Q: What does ML-r2SCAN with hybrid band edges give for an amorphous Ca₀.₅Tb₀.₅O₁.₅N₀.₁₇/Ge stack (remark: a learned potential made the glass; this method failed a lab check; 4f levels left out)?
A: The electron barrier height is 2.23 eV.